Surrogate-model predictions

rutile TiO2, vacancy of O next to interstitial Cl / ML-predicted HSE06 / association energy for v_O(+2) + Cl_i(0) → v_O–Cl_i(+2) 0.59 eV
quartz-type GeO2, Ba_Ge-Ti_Ge complex / ML-HSE06 / defect-pair binding energy for Ba_Ge(-1) + Ti_Ge(0) → Ba_Ge–Ti_Ge(-1) 0.63 eV